Machine-learning estimates, not calculations

1. SrMg2N2(10-11) grown on InPO4(010): ML-r2SCAN+rVV10 work of separation W_sep 1.34 J m-2
2. La2O2S(01-11) grown on MgSiN2(100): ML-r2SCAN+rVV10 work of separation W_sep 1.43 J m-2
3. Pd3B(001) grown on K2S(110): ML-r2SCAN+rVV10 (remark: this method failed a lab check: work of separation) work of separation W_sep 1.18 J m-2
4. Cmcm NiB(110) on P63/mmc BaAgP(10-12): ML-r2SCAN+rVV10 (remark: this method failed a lab check: work of separation) work of separation W_sep 1.88 J m-2
5. TaN(10-10) [P-6m2] grown on SrRuO3(010): ML-r2SCAN+rVV10 work of separation W_sep 2.41 J m-2
6. CuRhO2(10-14) grown on ScNiBi(110): ML-r2SCAN+rVV10 work of separation W_sep 2.56 J m-2
7. Sn(100) grown on FeP2(001): ML-r2SCAN+rVV10 (remark: this method failed a lab check: work of separation) work of separation W_sep 1.7 J m-2
8. ZrTe(11-20) grown on hexagonal Co(0001): ML-r2SCAN+rVV10 work of separation W_sep 2.58 J m-2